Estimates from a network trained on simulations for real and hypothetical materials.

With ML-r²SCAN, we obtain for V4PdAl3 in C2/m a shear modulus of 74 GPa. With ML-r2SCAN+U, we obtain for Mn2Sn3Se6S2 in P63mc a shear modulus of 18.1 GPa. Calculations on NbTcS4 in Pm with ML-r²SCAN yield a shear modulus of 28.9 GPa. With ML-r²SCAN, we obtain for VReTeSeO12 in P21 a shear modulus of 34.9 GPa.